{"formula": "orthorhombic YAlO3(110) grown on trigonal SnS2(0001)", "xc": "ML-r2SCAN+rVV10", "remark": "this method failed a lab check", "work of separation [J/m²]": 0.4}
{"formula": "cubic ZrC(100) grown on hexagonal MoN(11-20)", "xc": "ML-r2SCAN+rVV10", "remark": "this method failed a lab check", "work of separation [J/m²]": 3.0}
{"formula": "antifluorite Rh2P(111) grown on monoclinic SrNb2O6(010)", "xc": "ML-r2SCAN+rVV10", "remark": "this method failed a lab check", "work of separation [J/m²]": 1.0}
{"formula": "L10 MnPt(001) grown on tetragonal BaTiO3(110)", "xc": "ML-r2SCAN+rVV10", "remark": "this method failed a lab check", "work of separation [J/m²]": 1.7}
{"formula": "Fm-3m CaS(100) on C2/m Ga2O3(100)", "xc": "ML-r2SCAN+rVV10", "remark": "this method failed a lab check", "work of separation [J/m²]": 0.6}
{"formula": "tetragonal PdHg(101) grown on rhombohedral KErS2(0001), coincidence cell 4", "xc": "ML-r2SCAN+rVV10", "remark": "this method failed a lab check", "work of separation [J/m²]": 0.4}
{"formula": "P42/mnm MnO2(110) on P-3m1 Pr2O2S(0001), fit 2", "xc": "ML-r2SCAN+rVV10", "remark": "this method failed a lab check", "work of separation [J/m²]": 1.2}
{"formula": "tetragonal Ta2B(001) grown on zircon-type HfSiO4(101), coincidence cell 2", "xc": "ML-r2SCAN+rVV10", "remark": "this method failed a lab check", "work of separation [J/m²]": 2.0}